Estimates from a network trained on simulations (not first-principles results).

* Bi9Lu5Ba12O42 in No. 12: ML-r2SCAN electron polaron effective mass 0.50 m₀
* In11PtSc in No. 1: ML-r2SCAN −ε′/ε″ (633 nm) 0.86
* Mn5Mg3 in Cmmm: ML-r2SCAN bulk modulus B 54 GPa
* NaReO4 in Pnma, (100) surface, from the bulk band edges: ML-r2SCAN electron affinity (EA) 3.21 eV
* Cs2Te in No. 148: ML-r²SCAN+rVV10 shifted to the HSE06 gap theoretical maximum power conversion efficiency of a 0.5 μm thick solar cell from direct absorption 3.6 %
* Zr2VGaN in P4/mmm: ML-r2SCAN root-mean-square Fermi velocity 3.26 ×10⁵ m/s
* IrFe2MnO6 in No. 33: ML-r²SCAN+U and HSE06 infrared intensity sum 9769 km/mol
* InSiF7 in P21, at 300 K: ML-r2SCAN heat-capacity-weighted anharmonic phonon linewidth as a percentage of frequency 3.52